Estimates, from a fitted model

ML-estimated elastic constant C33 [GPa]:
Mn<sub>3.5</sub>Sn<sub>0.5</sub> is 170
SiMo5As2 is 380
Al<sub>0.47</sub>Sc<sub>0.53</sub>P is 130
CaHF is 100
AgSO<sub>2</sub> is 65
Sr<sub>5</sub>Ir<sub>2</sub>O<sub>9</sub> (P321, no. 150) is 220
Nd<sub>2</sub>RuO<sub>5</sub> (P4/n, no. 85) is 240
SmNb<sub>2</sub>YO<sub>8</sub> is 280
La<sub>1.81</sub>Sr<sub>0.19</sub>CuO<sub>4</sub> is 250
Mg<sub>0.035</sub>Zr<sub>0.0315</sub>Ti<sub>0.0035</sub>Al<sub>0.93</sub>N is 330
Sn<sub>0.92</sub>O<sub>0.08</sub> is 80